Machine-learning estimates, not calculations

| crystal | theory | remark | ideal work of separation [J m-2] |
|---|---|---|---|
| Ta2GaC(0001)/CaAg(010) | ML-estimated r²SCAN+rVV10 | - | 2.24 |
| VN(100)/RbI(100) | ML-estimated r²SCAN+rVV10 | this method failed a lab check: work of separation | 0.36 |
| Fm-3m Cu(110) on Ibam SiS2(100) | ML-estimated r²SCAN+rVV10 | this method failed a lab check: work of separation | 0.46 |
| In(101) on NiSi(111) (MnP structure) | ML-estimated r²SCAN+rVV10 | this method has passed no lab check, and failed one on pairs that react | 1.81 |
| ZrTe(10-10)/Hf3Si2(111) | ML-estimated r²SCAN+rVV10 | - | 1.53 |
| Ta2N(10-10)/AlB2(0001) | ML-estimated r²SCAN+rVV10 | - | 3.8 |
| Tl(0001)/cubic CdSe(110) | ML-estimated r²SCAN+rVV10 | this method failed a lab check: work of separation | 0.45 |
| NdZn(110)/Nb2C(100) | ML-estimated r²SCAN+rVV10 | - | 2.97 |
| Cu2SnTe3(010)/YCu5(0001) | ML-estimated r²SCAN+rVV10 | - | 1.7 |
| Pm-3m TiRe(110) on P21/m TiS3(001) | ML-estimated r²SCAN+rVV10 | this method failed a lab check: work of separation | 3.72 |
| Nb4N5(001)/CaIr2P2(10-10) | ML-estimated r²SCAN+rVV10 | this method failed a lab check: work of separation | 1.9 |
| HfSiS(001)/Au(111) | ML-estimated r²SCAN+rVV10 | - | 0.76 |
| F-43m AlP(110) on Fd-3m MgAl2O4(100) | ML-estimated r²SCAN+rVV10 | - | 2.87 |
| TiSi2(010) (Cmcm)/HoRh(100) | ML-estimated r²SCAN+rVV10 | - | 4.53 |
| PbCl2(100)/MgSe2(100) | ML-estimated r²SCAN+rVV10 | - | 0.46 |
| HfS2(0001)/CdTe(111)A | ML-estimated r²SCAN+rVV10 | - | 0.3 |
| ScGe2(010)/SiS2(010) | ML-estimated r²SCAN+rVV10 | this method failed a lab check: work of separation | 0.73 |
| Pt3Si(11-1)/Ba2MgWO6(111) | ML-estimated r²SCAN+rVV10 | this method failed a lab check: work of separation | 1.42 |
| TaB2(10-11)/CoGe2(201) | ML-estimated r²SCAN+rVV10 | - | 2.58 |
| WSi2(001)/PtIn2(111) | ML-estimated r²SCAN+rVV10 | - | 1.8 |
| TmAu(111)/Rh(111) | ML-estimated r²SCAN+rVV10 | - | 3.8 |
| Nb3Au(110)/Nb3Ge(100) | ML-estimated r²SCAN+rVV10 | - | 4.52 |
| ThNi2(10-10)/Bi2O2Se(103) | ML-estimated r²SCAN+rVV10 | this method failed a lab check: work of separation | 2.57 |
| I4/mmm Y2BiO2(101) on P63/mmc Co(0001) | ML-estimated r²SCAN+rVV10 | - | 1.66 |
| Al(111)–CaSnO3(001) (orthorhombic perovskite structure) interface | ML-estimated r²SCAN+rVV10 | this method failed a lab check: a work of adhesion's change between two substrates | 1.94 |
| CsN3(110)/Ag2BaGeS4(110) | ML-estimated r²SCAN+rVV10 | - | 0.57 |
| ZrTe(11-20)/YNbO4(010) | ML-estimated r²SCAN+rVV10 | this method failed a lab check: work of separation | 0.75 |
| P63/mmc Pt2B(0001) on Imma BaAg2(121) | ML-estimated r²SCAN+rVV10 | - | 2.39 |
| CdTe(100)/NiO(100) | ML-estimated r²SCAN+rVV10 | - | 0.64 |
| P6/mmm LaZn5(0001) on Fm-3m K2S(111) | ML-estimated r²SCAN+rVV10 | this method failed a lab check: work of separation | 0.75 |
| Fd-3m YPt2(110) on Cmcm TiSi2(021) | ML-estimated r²SCAN+rVV10 | - | 3.61 |
| Ca(111)–Ti-terminated PbTiO3(100) (tetragonal perovskite structure) interface | ML-estimated r²SCAN+rVV10 | this method failed a lab check: a work of adhesion's change between two substrates | 2.34 |